Output of a DFT surrogate for possibly hypothetical materials.

ML-r2SCAN run on Al5O3F9 (No. 167) finished: static dielectric constant = 5.82
ML-HSE06 run on Sr2MnAs2 (Cmc21), (130) surface, from the bulk band edges finished: ionization energy = 3.56 eV
ML-r²SCAN+rVV10 with HSE06 band edges run on Al2Te5 (aluminum telluride) (No. 87), tellurium vacancy defect, optimal growth conditions for forming the defect (remark: further charges may be stable) finished: formation energy with Fermi level in mid gap = 1.60 eV
ML-r²SCAN with HSE06 band edges run on Hf2N2Se (P63/mmc), As on Se's site (remark: further charges may be stable) finished: transition level above valence band (0/-1) = 0.38 eV